Neural-network predictions for known or invented materials:

ML-HSE06 run on cubic antiperovskite Sr3AsN finished: estimated electronic band gap = 1.13 eV
ML-HSE06 run on TbPaO4 (space group I41/amd) (remark: 4f levels left out) finished: estimated electronic band gap = 4.51 eV
ML-GW (G0W0@r²SCAN) run on Mn2GeO5 (space group C2/c) finished: estimated electronic band gap = 2.03 eV
ML-HSE06 run on trigonal Li4Hg2P2Se (space group P-3m1, No. 164) finished: estimated electronic band gap = 1.20 eV